Estimates, from a fitted model

Columns: ML-estimated band gap [eV]; ML-estimated polycrystalline shear modulus [GPa]; ML-estimated coefficient of linear thermal expansion [10⁻⁶/K]; ML-estimated melting point [K]; ML-estimated maximum zone-centre phonon frequency [cm⁻¹]
Ba3Fe2N4 is 0.31 27.2 14.0 1350 786
KZn2B3O7 is 4.25 27.4 13.6 1214 1382
Li0.96Ag0.04GaS2 [Pna21] is 3.89 23.1 8.9 1258 420
Cu2GeS2.58Se0.42 is 1.53 30.1 9.7 1052 400
Ca0.9Ba0.1Zn2N2 is 1.84 84 11.7 1614 518
BaCs2GeSe4 is 2.70 9.2 24.6 1185 279
Sr0.201Ba0.469La0.22ZrO3 is 5.06 84 8.4 2495 766
Eu3In2As4 is 0.29 29.3 12.9 1514 199
Ce3PO4F3 is 2.64 45.9 12.2 1934 787
KBiTe2 is 0.58 15.8 22.7 1030 132
Cs2Ge0.94Si0.06F6 is 8.40 7.3 31.2 776 652
CsSe0.7Cr1.3O6 is 1.75 10.0 25.6 800 1033
Co3InS6 is 0.73 44.8 10.9 1345 398
Ge0.7Pb0.3Br2 is 2.76 8.1 27.4 515 226
Li0.02Ag0.98As2Se6Cl is 1.72 11.0 19.5 636 324
Ba0.4Cd0.6Ga2O4 [No. 36] is 3.84 40.4 6.9 1763 801
AgBiSrSe3 is 0.90 21.0 16.4 1145 171
Eu2ZnGe2S4.2Se1.8O is 2.21 22.5 10.4 1292 583
Ag0.7Cu0.3I [No. 216] is 2.86 7.6 15.0 729 134
NaDySe2 is 3.04 26.4 17.3 1716 187
SnS1.54Se0.46 [No. 164] is 1.86 21.0 11.6 969 330
InAg(MoO4)2 is 2.76 28.3 11.5 1148 910
CsCd4Al5S12 is 3.43 18.3 8.6 1328 511
CuInSe0.17S1.83 is 1.40 25.6 8.8 1286 334
Sn0.98Bi0.02O2 is 3.82 99 3.9 2121 787
CuGaSeO is 1.59 29.4 12.2 1278 607
Sr3La2(PS4)4 is 3.38 18.0 13.7 1274 577
Si3Pd0.01Ga3.99 is 0.89 43.7 11.5 720 373
Cs2ZrAg2Se4 is 2.39 12.2 21.4 1257 265
Si0.95Pd0.05 is 0.68 54 6.4 1194 480
TiCr1.3In0.7S4 is 0.45 30.9 12.5 1442 399
Re2.4Mo0.6Se4Cl is 1.29 19.6 14.9 1197 384